Predictions of a model fitted to DFT for real and hypothetical materials.

formula, functional, remark, work of separation [J/m²]
P63/mmc AlTi4N3(0001) on Fm-3m PaAs(100), ML-r2SCAN+rVV10, this method failed a lab check, 3.15